# Learned estimates of DFT results

With ML-DFT (r2SCAN), we obtain for BaZnAu4O8 [P-4m2, No. 115] (at 300 K) an isotopically pure lattice thermal conductivity of 7.2 W/(m K).
Calculations on TlAlTe2 [I4/mcm, No. 140] (at 300 K) with ML-r²SCAN+rVV10 yield an isotopically pure lattice thermal conductivity of 0.73 W/(m K).
With ML-DFT (r2SCAN), we obtain for Ba2SrCaIn4O10 [P21/c] (at 300 K) an isotopically pure lattice thermal conductivity of 1.86 W/(m K).
Calculations on AuTeO4 [C2/m, No. 12] (at 300 K) with ML-DFT (r2SCAN) yield an isotopically pure lattice thermal conductivity of 14.8 W/(m K).
Calculations on AgCoPbO4 [Imma] (at 300 K) with ML-r²SCAN+U yield an isotopically pure lattice thermal conductivity of 3.6 W/(m K).
Calculations on Na2ZnTiS4 [C2/c, No. 15] with ML-DFT (r2SCAN) yield a mean lattice thermal conductivity with one isotope of each element at 300 K by the Boltzmann equation in r2SCAN of 0.86 W/(m K).
Calculations on Ag2CdGeTe2S2 [C2, No. 5] (at 300 K) with ML-DFT (r2SCAN) yield an isotopically pure lattice thermal conductivity of 0.56 W/(m K).
Calculations on CuNbN2 [I-42d] with ML-r²SCAN+rVV10 yield a mean lattice thermal conductivity with one isotope of each element at 300 K by the Boltzmann equation in r2SCAN of 6.9 W/(m K).
With ML-r²SCAN+rVV10, we obtain for BaCaSrP2 [Cmc21] a mean lattice thermal conductivity with one isotope of each element at 300 K by the Boltzmann equation in r2SCAN of 1.79 W/(m K).
Calculations on Rb2Ba2ScBr8Cl7 [P2_1/c, No. 14] (at 300 K) with ML-r²SCAN+rVV10 yield an isotopically pure lattice thermal conductivity of 0.34 W/(m K).
With ML-r²SCAN+rVV10, we obtain for GdSiTe3 [R-3, No. 148] (at 300 K) an isotopically pure lattice thermal conductivity of 2.51 W/(m K).
With ML-DFT (r2SCAN), we obtain for CeCuS2 [P2_1/c, No. 14] (at 300 K) an isotopically pure lattice thermal conductivity of 1.34 W/(m K).
With ML-DFT (r2SCAN), we obtain for LiSi2N3 [Cmc21] (at 300 K) an isotopically pure lattice thermal conductivity of 65 W/(m K).
With ML-r²SCAN+rVV10, we obtain for La2CuAlS5 [Cmc2_1, No. 36] a mean lattice thermal conductivity with one isotope of each element at 300 K by the Boltzmann equation in r2SCAN of 2.13 W/(m K).
With ML-DFT (r2SCAN), we obtain for BaZrN2 [P6_3/mmc, No. 194] (at 300 K) an isotopically pure lattice thermal conductivity of 4.3 W/(m K).
Calculations on Sc2Ga3O6N [P6_3mc, No. 186] (temperature: 300) with ML-DFT (r2SCAN) yield a mean lattice thermal conductivity with one isotope of each element at 300 K by the Boltzmann equation in r2SCAN of 18.1 W/(m K).